Estimated by a model fitted to DFT

{"formula": "Ta2N(10-10) on BaMg2Sb2(0001)", "xc": "surrogate r²SCAN+rVV10", "remark": "this method failed a lab check: work of separation", "W_sep [J m-2]": 1.97}